{"compound": "SrSc₂S₄", "space_group": "Fddd", "method": "ML-HSE06", "estimated bandgap energy [eV]": 2.65}
{"compound": "NbVGa₂Si₂", "space_group": "C2", "method": "ML-r²SCAN", "estimated bandgap energy [eV]": 0.00}
{"compound": "PbHf0.25Sn0.75O3/LaAl0.25Lu0.75O3 on PbZr0.75Ti0.25O3(001)", "method": "an ML model of a dielectric-dependent hybrid + spin-orbit coupling", "remark": "this method failed a lab check", "valence-band edge of the first layer above that of the second layer [eV]": 0.07}
{"compound": "Mg on β-Ga2O3(001)", "method": "ML-r2SCAN with HSE06 band edges", "remark": "this method failed a lab check", "electron Schottky barrier [eV]": -0.15}
{"compound": "Si₀.₉₇Sc₀.₀₃O₁.₀₈N₀.₆₁ glass", "method": "an ML model of a learned potential", "density [g/cm^3]": 2.62}
{"compound": "Li4RuAg2", "space_group": "R-3m", "method": "ML-r²SCAN", "modulus of elasticity in shear [GPa]": 17.7}
{"compound": "solid solution of strontium in silver at a temperature of 400 K", "method": "ML-r²SCAN", "free energy of solute segregation to grain boundaries [eV]": -0.99}
{"compound": "Nd₂As₄O₉", "space_group": "P1̄", "method": "ML-r2SCAN+U+rVV10", "formation energy [eV/atom]": -2.26}
{"compound": "iron (110)/palladium diselenide monolayer", "method": "ML-r2SCAN+rVV10", "unrelaxed work of adhesion [J/m²]": 3.82}
{"compound": "SrAs3O8", "space_group": "P-1", "system": "(102) surface", "method": "ML-r2SCAN+U", "γ_surf [J/m²]": 0.48}
{"compound": "amorphous SiO₂–HfO₂ dielectric stack incorporating a layer of Cs–Te–O with cation fractions of 50% Cs and 50% Te", "method": "ML-r²SCAN", "remark": "a learned potential made the glass; this method failed a lab check; the HfO2 is largely crystalline", "ΔVt [V]": -1.497}
{"compound": "(WO₃)₀.₆₆₇(La₂O₃)₀.₃₃₃ glass", "method": "ML-r2SCAN+rVV10", "remark": "a learned potential made the glass", "formation energy per atom (E_form) [eV/atom]": -2.97}